A silicon-for-nitrogen substitution (Si_N) in boron nitride (P6_3/mmc, #194) was studied in ML-hybrid DFT (HSE06) (remark: further charges may be stable), where its transition level above valence band (+1/0) equals 2.23 eV.
amorphous Se0.44Si0.41Al0.15 was studied in ML-r²SCAN+D3 (remark: a learned potential made the glass), where its predicted gap without tail states equals 1.97 eV.
hexagonal BeO(10-10) covered by tetragonal TaNi2(001) was studied in ML-r²SCAN+rVV10 with HSE06 band edges (remark: this method failed a lab check), where its electron barrier equals 5.09 eV.
Within ML-DFT (r2SCAN), amorphous La61Ta24Bi15 oxide (remark: a learned potential made the glass) is found to have a static dielectric constant of 24.2.
The (0001) surface of Yb5CuSn3 (P63/mcm) was studied in ML-DFT (r2SCAN), where its surface energy equals 0.89 J/m2.
the AlGaP (Al content 81.25%)–AlGaP (Al content 37.5%) heterointerface (substrate: GaAs(001)) was studied in ML-HSE06 + spin-orbit coupling (remark: this method failed a lab check), where its hole barrier from the first layer into the second equals -0.27 eV.
Within ML-DFT (r2SCAN), crystalline Nb3Ru on amorphous ZrO2 (remark: a learned potential made the glass; this method failed a lab check) is found to have an effective work function of 3.80 eV.
Within ML-r²SCAN+rVV10 with HSE06 band edges, the NiAl(110)–Si2N2O(110) interface is found to have an electron barrier of 4.05 eV.